Rough figures, taken from calculations and perturbed at random

## alpha-Al2O3 (space group R-3c), first-neighbour pair formed by one C atom in place of a host O atom and Ca at a site normally held by Al
approximate HSE06 results
remark: the host may rearrange around C_O–Ca_Al(+2)
energy of the +2/+1 transition above the valence band top: 2.22 eV

## monoclinic HfO2, substitutional Nb on the Hf site with one La atom in place of a host Hf atom as its nearest neighbour
approximate HSE06 results
pair binding energy at total charge 0: 0.59 eV